Neural-network predictions for real and hypothetical materials.

ML-r2SCAN with spin–orbit coupling run on Na3ScZr2O7 [Pnma] finished: linear-in-k valence-band spin-splitting parameter = 0.0000 eV Å
ML-r²SCAN run on Ti5Ge3Te [P63/mcm] finished: ε″ (interband, 0.5 eV) = 65
ML-r²SCAN run on Ca2HoNbGa4O11 [C2/c] finished: phonon contribution to the Helmholtz free energy (T = 1000 K) = -228 meV per atom
ML-r²SCAN run on Rb2As2OF10 [P2_1/m] finished: energy distance from the lowest conduction band to the next = 0.58 eV
ML-r2SCAN+rVV10 run on a-Si0.68Al0.28Sr0.04O0.626N0.796 (remark: a learned potential made the glass) finished: average cation coordination number = 4.20
ML-r2SCAN+D4 run on Bi2NiO4 [C2/m] finished: ρ = 8.92 g/cm^3
ML-r2SCAN+rVV10 shifted to the HSE06 gap run on C13H10CuN2O4 [P2_1] finished: predicted E_onset − E_g = 0.086 eV
ML-r²SCAN run on NbMnIrGa [I-4m2] finished: d ln μ/d ln V of the magnetic moment μ = 1.00